README: all listed values are machine-learned estimates of what the stated method would give and should not be cited as calculations or measurements. Some random noise has been added.

Surrogate HSE06 puts the vacancy-dopant cluster binding energy (amount by which the neutral cluster lies below all its isolated neutral parts) for a complex of one vacancy and two Bi and one Zn on adjoining lattice sites in germanium at 4.4 eV.
As for the 1NN complex of interstitial Zr with the Nb interstitial in Ge (Fd-3m), the neutral-pair binding energy with surrogate HSE06 comes out at 1.77 eV.
What does surrogate HSE06 give for the pairing energy (isolated neutral defects minus neutral pair, positive if bound) of one Pt atom in an interstitial position trapped at a single N vacancy in β-Si3N4? 5.5 eV.
The short answer is that the surrogate r2SCAN best-site segregation energy (interface minus semiconductor interior) for Te on the Si sublattice at the boundary between Si(111) and a film of TaN (rock salt) (remark: an idealized interface) is about -0.7 eV.
Note that the surrogate HSE06 pairwise binding energy for the 1NN complex of Bi at a site normally held by O with Li substituting for Cu in Cu2O (remark: all defects neutral) is -0.30 eV.
The surrogate HSE06 pair binding energy (energy of the isolated neutral defects minus that of the neutral pair) for the Be-on-In substitution directly beside Si on the P sublattice in InP (F-43m) is 0.3 eV.
